# Surrogate-model predictions for real and hypothetical materials (not first-principles results)

Calculations on the a-Al₂O₃–largely disordered Sr interface, interfacial oxygen 2 nm⁻² with ML-r²SCAN (remark: a learned potential made the glass; this method failed a lab check) yield an effective work function of 3.12 eV.
Calculations on the a-ZrO₂–BaCr₃ interface with ML-r²SCAN (remark: a learned potential made the glass; this method failed a lab check) yield an effective work function of 3.56 eV.
With ML-r²SCAN, we obtain for crystalline Ti3MoN4 on amorphous HfO2 (remark: a learned potential made the glass; this method failed a lab check) an effective work function of 3.76 eV.
Calculations on the a-SiO₂–BiRu interface with ML-r²SCAN (remark: a learned potential made the glass; this method failed a lab check) yield an effective work function of 3.93 eV.
With ML-r²SCAN, we obtain for largely disordered YTi on amorphous HfO2 (remark: a learned potential made the glass; this method failed a lab check) an effective work function of 3.38 eV.
With ML-r²SCAN, we obtain for the a-HfO₂–crystalline NbTaC₂ interface, interfacial oxygen 2 nm⁻² (remark: a learned potential made the glass; this method failed a lab check) an effective work function of 4.81 eV.
Calculations on the a-HfO₂–crystalline BeMn interface, interfacial oxygen 4.5 nm⁻² with ML-r²SCAN (remark: a learned potential made the glass; this method failed a lab check) yield an effective work function of 4.05 eV.
With ML-r²SCAN, we obtain for the a-Al₂O₃–Au₃Zr interface (remark: a learned potential made the glass; this method failed a lab check) an effective work function of 4.31 eV.
With ML-r²SCAN, we obtain for crystalline Zr3Ti on amorphous HfO2 (remark: a learned potential made the glass; this method failed a lab check) an effective work function of 3.58 eV.
With ML-r²SCAN, we obtain for the a-Al₂O₃–crystalline TaC interface, interfacial oxygen 2 nm⁻² (remark: a learned potential made the glass; this method failed a lab check) an effective work function of 4.93 eV.
With ML-r²SCAN, we obtain for the a-ZrO₂–LaCr interface (remark: a learned potential made the glass; this method failed a lab check) an effective work function of 3.57 eV.
With ML-r²SCAN, we obtain for the a-ZrO₂–Ir₃Pd interface (remark: a learned potential made the glass; this method failed a lab check) an effective work function of 4.80 eV.
With ML-r²SCAN, we obtain for crystalline MoW on amorphous HfO2 (remark: a learned potential made the glass; this method failed a lab check) an effective work function of 3.95 eV.
Calculations on Ir3Y on amorphous Al2O3 with ML-r²SCAN (remark: a learned potential made the glass; this method failed a lab check) yield an effective work function of 3.97 eV.
Calculations on Pt3Hf on amorphous SiO2 with ML-r²SCAN (remark: a learned potential made the glass; this method failed a lab check) yield an effective work function of 4.59 eV.
With ML-r²SCAN, we obtain for the a-ZrO₂–crystalline Hf₃WN₄ interface, interfacial oxygen 4.5 nm⁻² (remark: a learned potential made the glass; this method failed a lab check) an effective work function of 3.93 eV.
With ML-r²SCAN, we obtain for the a-ZrO₂–crystalline Mo₃TaN₄ interface, interfacial oxygen 7 nm⁻² (remark: a learned potential made the glass; this method failed a lab check) an effective work function of 5.10 eV.
With ML-r²SCAN, we obtain for the a-HfO₂–Hf₃W interface (remark: a learned potential made the glass; this method failed a lab check) an effective work function of 3.49 eV.
With ML-r²SCAN, we obtain for the a-HfO₂–PtRe interface (remark: a learned potential made the glass; this method failed a lab check) an effective work function of 4.62 eV.
With ML-r²SCAN, we obtain for the a-SiO₂–Ti₃Cu interface (remark: a learned potential made the glass; this method failed a lab check) an effective work function of 3.83 eV.
Calculations on the a-Al₂O₃–Cr₃Ca interface with ML-r²SCAN (remark: a learned potential made the glass; this method failed a lab check) yield an effective work function of 3.30 eV.
Calculations on the a-HfO₂–crystalline NbTiC₂ interface, interfacial oxygen 2 nm⁻² with ML-r²SCAN (remark: a learned potential made the glass; this method failed a lab check) yield an effective work function of 5.40 eV.
With ML-r²SCAN, we obtain for the a-ZrO₂–Ni₃Co interface (remark: a learned potential made the glass; this method failed a lab check) an effective work function of 4.38 eV.
With ML-r²SCAN, we obtain for the a-Al₂O₃–largely disordered La interface (remark: a learned potential made the glass; this method failed a lab check) an effective work function of 3.36 eV.
Calculations on the a-Al₂O₃–Y₃Pt interface with ML-r²SCAN (remark: a learned potential made the glass; this method failed a lab check) yield an effective work function of 3.38 eV.
With ML-r²SCAN, we obtain for the a-SiO₂–Pb₃Ti interface (remark: a learned potential made the glass; this method failed a lab check) an effective work function of 3.99 eV.
Calculations on the a-ZrO₂–crystalline Ta₃TiN₄ interface, interfacial oxygen 2 nm⁻² with ML-r²SCAN (remark: a learned potential made the glass; this method failed a lab check) yield an effective work function of 3.96 eV.
Calculations on the a-HfO₂–crystalline Sc₃Zr interface, interfacial oxygen 7 nm⁻² with ML-r²SCAN (remark: a learned potential made the glass; this method failed a lab check) yield an effective work function of 3.38 eV.
With ML-r²SCAN, we obtain for the a-HfSiO₄–Al₃La interface, interfacial oxygen 4.5 nm⁻² (remark: a learned potential made the glass; this method failed a lab check) an effective work function of 3.74 eV.
With ML-r²SCAN, we obtain for SbSr on amorphous SiO2 (remark: a learned potential made the glass; this method failed a lab check) an effective work function of 3.14 eV.
Calculations on the a-SiO₂–Ta₃La interface with ML-r²SCAN (remark: a learned potential made the glass; this method failed a lab check) yield an effective work function of 3.20 eV.
Calculations on the a-HfSiO₄–crystalline Ta₃AlC₄ interface with ML-r²SCAN (remark: a learned potential made the glass; this method failed a lab check) yield an effective work function of 4.24 eV.